Estimated by a model fitted to DFT

ML-r2SCAN+rVV10 run on Fe(110) (Im-3m) deposited on ScVO4(100) (I4_1/amd) (remark: this method failed a lab check: work of separation) finished: interfacial work of separation = 1.43 J/m^2